These calculated values have been blurred a little, so none is exact.

Density functional theory with approximate r2SCAN puts the ΔE_seg (Si0.25Ge0.75 bulk → interface) for Ga in place of Ge or Si at the interface of Ge on Si0.25Ge0.75(001) (1.59×10¹⁴ per cm²) (remark: the alloy is an ordered stand-in) at about -0.13 eV.
Note that the approximate r2SCAN ΔE_seg (In0.25Ga0.75N bulk → interface) for Sc_Ga or Sc_In at the In0.25Ga0.75N/GaN(0001) interface (impurity sheet density 0.95×10¹⁴ cm⁻²) (remark: a nearly equal site gives another shift) is -0.1 eV.
In the approximate r2SCAN description of Sn in place of Al or Ga at the interface of Al0.25Ga0.75N on GaN(0001) (0.95×10¹⁴ per cm²), the ΔE_seg (Al0.25Ga0.75N bulk → interface) is about -0.1 eV.
For a system consisting of B in place of Ge or Si at the interface of Si on Si0.75Ge0.25(001) (0.83×10¹⁴ per cm²) (remark: the alloy is an ordered stand-in), the approximate r2SCAN dopant segregation energy (interface minus Si bulk) is about -0.07 eV.
For the ΔE_seg (In0.5Ga0.5As bulk → interface) of Se in place of As at the interface of In0.5Al0.5As on In0.5Ga0.5As(001) (0.72×10¹⁴ per cm²), approximate r2SCAN yields 0.1 eV.
